Rough figures, taken from calculations and perturbed at random

Ge on Ga's site next to interstitial N in wurtzite GaN (space group P63mc) was studied in approximate HSE06 hybrid DFT, where its transition level above valence band (+1/0) equals 1.78 eV.

A Mo–N defect pair (Mo_{W}–N_{Se}) in 2H-WSe2 was studied in approximate HSE06 hybrid DFT (remark: at or just beyond a band edge in HSE06), where its transition level above valence band (+1/0) equals 0.01 eV.